Values estimated by a neural network for known or invented materials.

Calculations on a-Al36.9Si8.1O22N33 with ML-r²SCAN+rVV10 (remark: a learned potential made the glass) yield a density of 3.10 g/cm³. With ML-DFT (PBEsol), we obtain for cubic HfTc2Zr in Fm-3m a phonon-limited resistivity at 300 K of 7.3 μΩ cm.